# Neural-network predictions for materials that may not exist (not first-principles results)

TiVO5H in No. 64 by ML-r2SCAN+U -> hole effective mass 2.88 m₀
a-Ti0.8Y0.2O1.9 on a GaAs substrate by ML-r2SCAN with hybrid band edges (remark: a learned potential made the glass; this method failed a lab check) -> CBO (Ti0.8Y0.2O1.9 relative to GaAs) 0.78 eV
Ti3GdP2 in No. 107, interchange of one Gd atom and one Ti atom, charge: 0 by ML-r2SCAN -> antisite pair formation energy (nearby sites) 2.12 eV
(11-20)-oriented GaSiSe surface in No. 186, from the bulk band edges by ML-r2SCAN+rVV10 -> E_vac − E_VBM 5.15 eV
(110)-oriented Ni2Ca surface in No. 227 by ML-r2SCAN -> WF 3.35 eV
InP/Hg0.1875Mg0.8125S0.75Te0.25 on InP(001) by ML-HSE06 with spin–orbit coupling (remark: this method failed a lab check) -> electron barrier from InP into Hg0.1875Mg0.8125S0.75Te0.25 0.29 eV
Ga3P18IrPt2 in No. 149 by ML-r2SCAN -> ΔH_f -0.37 eV atom⁻¹
Sn7MgCaO16 in No. 1 by ML-PBE0 (remark: without LO-TO splitting) -> top zone-centre optical mode 744 1/cm